Estimates, from a fitted model

For each compound: ML-estimated atomic volume [Å³]; ML-estimated Debye temperature Θ_D [K]
Li2V2P3O12, 11.02 560
Cs3PdCl5, 36.1 130
orthorhombic SrBr2O4 (Ccce), 17.01 240
Ca6Nd2Zr4O17, 13.73 520
KH2C4Cl11O2, 20.4 170
NbNi2, 13.07 400
Tl7PNC3O4, 20.5 150
Li2PtSb0.99As0.01, 15.29 260
CaH6NO8Se2Sr2, 12.27 330
BaVCO4, 13.55 360
Dy2Ag9As3O15, 14.60 230
TiSbS, 19.24 370
MgB2Se4, 20.2 260
NaGdV4S12, 20.9 280
TaAl3Zn3Si2O14, 11.43 520
DyBa2RhO6, 14.68 400
cubic ScInFe2 (Fm-3m), 16.00 340
Pr2Te2S2O13, 14.28 290
Y2InF7, 14.87 300
KPTeO2, 23.4 190
Si3InPt2, 16.77 310
tetragonal CoF1.99I0.01 (P42/mnm), 11.78 420
CeZrO3F, 13.62 430
Cs5SiP0.24As2.76, 38.6 120
K2ZrAg2Te4, 32.3 140
EuPd, 24.8 170
Li4Ni7P6O24, 10.11 620
AgC6O2N2K0.1H4.9S, 11.40 250
Pr2CuTeC12O17, 15.88 280
YCuS1.2Se0.8, 21.7 270
CsK2CuO2, 23.1 200
Tl3Cd4AgSb4, 27.4 140